Estimates for ideal, clean interfaces

Fd3̄m MgCu₂ (110)/I4̄2d ZnCN₂ (110) stack
functional: ML-estimated r²SCAN+rVV10
remark: this method failed a lab check: work of separation
work of separation: 1.08 J/m²

P6322 Ni3N(10-11) on Pm-3m Ni3Si(110)
functional: ML-estimated r²SCAN+rVV10
work of separation: 4.46 J/m²

R3̄m RbNdO₂ (101̄4)/P6₃mc CdSe (112̄0) stack
functional: ML-estimated r²SCAN+rVV10
work of separation: 0.64 J/m²

Im3̄m V (100)/Pm3̄m CoGa (111) stack
functional: ML-estimated r²SCAN+rVV10
work of separation: 5.05 J/m²

Fd-3m LuIr2(110) on Cmcm Gd3NbO7(100)
functional: ML-estimated r²SCAN+rVV10
remark: this method failed a lab check: work of separation
work of separation: 2.43 J/m²

R3̄m Bi₄Te₃ (101̄4)/Fm3̄m K₂S (111) stack
functional: ML-estimated r²SCAN+rVV10
work of separation: 0.33 J/m²

Ru (0001)/rock salt-type NaF (001) interface
functional: ML-estimated r²SCAN+rVV10
remark: this method failed a lab check: a work of adhesion's change between two substrates
work of separation: 0.46 J/m²

Fm3̄m RbH (100)/Cmce LaOS (201) stack
functional: ML-estimated r²SCAN+rVV10
work of separation: 0.61 J/m²